Estimated by a model fitted to DFT

zinc-blende GaAs, Ag substituting for Ga immediately neighbouring Si on the As sublattice | estimated HSE06 | association energy for Ag_Ga(-1) + Si_As(-1) → Ag_Ga–Si_As(-2) -0.13 eV
monoclinic ZrO2, titanium substituting for zirconium paired with a copper interstitial | surrogate HSE06 | binding energy (positive if they attract) (Ti_Zr(-1) + Cu_i(-1) → Ti_Zr–Cu_i(-2)) 0.26 eV
zinc-blende GaP, complex of substitutional O on the P site and an extra C atom between lattice sites at nearest-neighbour separation | ML-predicted HSE06 | neutral complex dissociation energy 2.03 eV
silicon, Pd on Si's site next to interstitial F | ML-estimated HSE06 | charge-conserving binding energy for Pd_Si(0) + F_i(-1) → Pd_Si–F_i(-1) 0.94 eV
zircon (ZrSiO4), Ti-on-Si substitution next to Y substituting for Zr | ML-HSE06 | binding energy of the -1 complex 0.07 eV
monoclinic HfO2, nearest-neighbour configuration of the P-on-O substitution and substitutional Ag on the Hf site | estimated HSE06 | energy released by the reaction Ag_Hf(-3) + P_O(+3) → Ag_Hf–P_O(0) 3.82 eV
wurtzite AlN (P63mc), Ca on Al's site next to interstitial Cl | ML-predicted HSE06 | Fermi-level-dependent binding energy at the conduction band's bottom 0.15 eV
beta-Ga2O3, interstitial Ni atom in the first coordination shell of the Be_Ga substitutional defect | ML-HSE06 | equilibrium binding energy at the host's own trapped hole's level 0.48 eV
zinc-blende SiC, nearest-neighbor pair of a S atom occupying a Si site and substitutional Be on the Si sublattice | ML-HSE06 | binding energy evaluated at mid-gap 1.97 eV
β-Si3N4 (P63/m), Ge substituting for Si next to In in place of one Si atom | estimated HSE06 | Fermi-level-dependent binding energy at the conduction band's bottom -0.72 eV
rhombohedral LaAlO3, Fe on Al's site next to In on Al's site | surrogate HSE06 | binding energy of the pair in charge state 0 0.04 eV
diamond, extra, interstitial K atom beside a Cu atom at an interstitial site | surrogate HSE06 | binding energy (positive if they attract) (Cu_i(-1) + K_i(+1) → Cu_i–K_i(0)) 2.18 eV